- Rb2BeH4 (space group C2/c): ML-HSE06 predicted band gap 5.47 eV